Surrogate-model predictions

{"compound": "YSi2 (103) [I4_1/amd]/TiAl (101) [P4/mmm] interface", "method": "ML-estimated r²SCAN+rVV10", "work of separation W_sep [J/m²]": 2.4}
{"compound": "NbP (001) [I4_1md]/NdSe (100) [Fm-3m] interface", "method": "ML-estimated r²SCAN+rVV10", "work of separation W_sep [J/m²]": 2.3}
{"compound": "TiSi2 (111) (C49 structure) covered by Os (0001)", "method": "ML-estimated r²SCAN+rVV10", "remark": "this method has passed no lab check, and failed one on pairs that react", "work of separation W_sep [J/m²]": 4.1}
{"compound": "NbAs (001) [I4_1md]/K2Se (110) [Fm-3m] interface", "method": "ML-estimated r²SCAN+rVV10", "remark": "this method failed a lab check: work of separation", "work of separation W_sep [J/m²]": 1}
{"compound": "Cu3Au (111) [Pm-3m]/YbHg (110) [Pm-3m] interface", "method": "ML-estimated r²SCAN+rVV10", "work of separation W_sep [J/m²]": 2.5}
{"compound": "P4/mmm NbRu(111) on C2/m CuAl(10-1)", "method": "ML-estimated r²SCAN+rVV10", "work of separation W_sep [J/m²]": 4.5}
{"compound": "Zr5Al3C (0001) [P6_3/mcm]/ZnSe (111)B [F-43m] interface", "method": "ML-estimated r²SCAN+rVV10", "remark": "this method failed a lab check: work of separation", "work of separation W_sep [J/m²]": 2.1}
{"compound": "Pnma Ni3B(010) on Fm-3m TiC(100)", "method": "ML-estimated r²SCAN+rVV10", "work of separation W_sep [J/m²]": 3.6}
{"compound": "BaMg2P2 (0001) [P-3m1]/RbDyO2 (10-14) [R-3m] interface", "method": "ML-estimated r²SCAN+rVV10", "work of separation W_sep [J/m²]": 1}
{"compound": "LiCl (100) [Fm-3m]/CoCr2O4 (100) [Fd-3m] interface", "method": "ML-estimated r²SCAN+rVV10", "work of separation W_sep [J/m²]": 1.1}
{"compound": "Fm-3m Cu(100) on C2/c SrGa4O7(110)", "method": "ML-estimated r²SCAN+rVV10", "remark": "this method failed a lab check: work of separation", "work of separation W_sep [J/m²]": 1.4}
{"compound": "Ta2C (0001) (anti-CdI2 type) covered by Pt3Sn (111)", "method": "ML-estimated r²SCAN+rVV10", "remark": "this method has passed no lab check, and failed one on pairs that react", "work of separation W_sep [J/m²]": 4.9}
{"compound": "LuRh2 (100) [Fd-3m]/Zr3AlN (021) [Cmcm] interface", "method": "ML-estimated r²SCAN+rVV10", "work of separation W_sep [J/m²]": 4.5}
{"compound": "MoSi2 (001) [I4/mmm]/Hf (0001) [P6_3/mmc] interface", "method": "ML-estimated r²SCAN+rVV10", "work of separation W_sep [J/m²]": 4.4}
{"compound": "PdGa (111) [P2_13]/In (101) [I4/mmm] interface", "method": "ML-estimated r²SCAN+rVV10", "work of separation W_sep [J/m²]": 2.2}
{"compound": "AuZn (100) [Pm-3m]/Be (10-10) [P6_3/mmc] interface", "method": "ML-estimated r²SCAN+rVV10", "work of separation W_sep [J/m²]": 2.6}
{"compound": "V2AlC (0001) [P6_3/mmc]/Cu3PSe4 (010) [Pmn2_1] interface", "method": "ML-estimated r²SCAN+rVV10", "remark": "this method failed a lab check: work of separation", "work of separation W_sep [J/m²]": 3}
{"compound": "Ir3Si (101) [I4/mcm]/NbAs2 (001) [C2/m] interface", "method": "ML-estimated r²SCAN+rVV10", "work of separation W_sep [J/m²]": 3.9}
{"compound": "Ti5Al2C3 (0001) [R-3m]/SnTe (111) [Fm-3m] interface", "method": "ML-estimated r²SCAN+rVV10", "remark": "this method failed a lab check: work of separation", "work of separation W_sep [J/m²]": 2.9}
{"compound": "ScS (100) [Fm-3m]/LiH (100) [Fm-3m] interface", "method": "ML-estimated r²SCAN+rVV10", "remark": "this method failed a lab check: work of separation", "work of separation W_sep [J/m²]": 0.3}
{"compound": "Rh(111) on Ti-ended Ti2AlN(0001) (211 MAX structure)", "method": "ML-estimated r²SCAN+rVV10", "remark": "this method has passed no lab check, and failed one on pairs that react", "work of separation W_sep [J/m²]": 6.3}
{"compound": "Cr3C (011) [Pnma]/ZrB12 (100) [Fm-3m] interface", "method": "ML-estimated r²SCAN+rVV10", "work of separation W_sep [J/m²]": 4.8}
{"compound": "HfMo2 (110) [Fd-3m]/BaSb2O6 (10-11) [P-31m] interface", "method": "ML-estimated r²SCAN+rVV10", "remark": "this method failed a lab check: work of separation", "work of separation W_sep [J/m²]": 3.8}
{"compound": "Li (110) [Im-3m]/ZnSnSb2 (110) [I-42d] interface", "method": "ML-estimated r²SCAN+rVV10", "remark": "this method failed a lab check: work of separation", "work of separation W_sep [J/m²]": 1.5}
{"compound": "PdSi (011) [Pnma]/SrGa4 (103) [I4/mmm] interface", "method": "ML-estimated r²SCAN+rVV10", "work of separation W_sep [J/m²]": 1.9}
{"compound": "InGaSb2 (001) [P-4m2] [zincblende (100)]/AgInO2 (01-12) [R-3m] interface", "method": "ML-estimated r²SCAN+rVV10", "work of separation W_sep [J/m²]": 1}
{"compound": "Nb5Te4 (100) [I4/m]/Sc4C3 (110) [I-43d] interface", "method": "ML-estimated r²SCAN+rVV10", "remark": "this method failed a lab check: work of separation", "work of separation W_sep [J/m²]": 1.3}
{"compound": "Fd-3m LaRu2(110) on Cmcm ScSi(010)", "method": "ML-estimated r²SCAN+rVV10", "work of separation W_sep [J/m²]": 3.2}
{"compound": "P-3m1 TiSe2(0001) on C2/m CuAl(001)", "method": "ML-estimated r²SCAN+rVV10", "work of separation W_sep [J/m²]": 1.2}
{"compound": "Rh2P (100) [Fm-3m]/La2Sn2O7 (100) [Fd-3m] interface", "method": "ML-estimated r²SCAN+rVV10", "remark": "this method failed a lab check: work of separation", "work of separation W_sep [J/m²]": 1.2}
{"compound": "Y2BiO2 (103) [I4/mmm]/ZnSe (110) [F-43m] interface", "method": "ML-estimated r²SCAN+rVV10", "remark": "this method failed a lab check: work of separation", "work of separation W_sep [J/m²]": 0.6}
{"compound": "Pd2Si (11-21) [P-62m]/InTe (110) [Fm-3m] interface", "method": "ML-estimated r²SCAN+rVV10", "work of separation W_sep [J/m²]": 1.3}